Estimates, from a fitted model

For each compound: ML-estimated lattice constant c [ångströms]; ML-estimated volume per atom [Å³]; ML-estimated Debye θ [K]
Cs0.32BaS3Bi1.68F (P4/nmm, no. 129) = 16.46, 26.1, 200
P-62m NaSrP = 4.582, 25.5, 330
TiTl3 (P63/mmc, no. 194) = 5.47, 23.1, 140
NaTaN2 (R-3m, no. 166) = 18.89, 11.85, 460
P-421m Ta0.8Mn0.2 = 5.03, 16.78, 290
R3c NaSr9MnP7O28 = 13.10, 13.44, 450
Dy0.29Y0.71MnO3 (P63cm, no. 185) = 11.50, 12.41, 500
LaAsOsO (P4/nmm, no. 129) = 7.79, 18.22, 300
PrRhBi (P63/mmc, no. 194) = 6.51, 23.4, 200
Ba2.7Sr0.3CoIr2O8.5 (P63/mmc, no. 194) = 14.36, 13.69, 300
Nd0.3Er0.7VO4 (I41/amd, no. 141) = 6.32, 13.61, 410
NaMgP (P4/nmm, no. 129) = 6.74, 21.5, 430
GdSiNi (P63/mmc, no. 194) = 8.81, 18.00, 290
R-3m Na3CoB6O12 = 14.38, 10.49, 530
PrGa4Fe3O12 (R32, no. 155) = 10.51, 10.59, 530
Pr2Te0.15Pd16.85C1.77 (R-3m, no. 166) = 10.47, 15.22, 250
R-3 Cr1.64Ga0.4Se3 = 15.23, 20.8, 270
Dy2(CuNi)5 (P6/mmm, no. 191) = 4.097, 14.17, 340
P63/mmc W0.56Nb0.44B2 = 8.56, 8.81, 670
BaMn(DyO3)2 (R-3m, no. 166) = 14.45, 13.28, 390
RbZnBr3 (P63/mmc, no. 194) = 7.16, 32.3, 130
P4bm SrLaZnBO5 = 7.74, 12.47, 420
C5RuSm (P4/mmm, no. 123) = 6.17, 12.16, 440
Tl6ZnSe4 (P63mc, no. 186) = 8.92, 28.8, 120
P312 SrGeTe0.9Tc0.1O6 = 5.65, 13.43, 430
P4/nmm ErFeAsO = 8.34, 15.54, 300
ScFeCO (R-3m, no. 166) = 12.41, 11.07, 520
I4/mmm MnCu10Re2 = 5.92, 12.62, 330
Cs2BaCoP2O8 (P-3m1, no. 164) = 11.28, 16.85, 290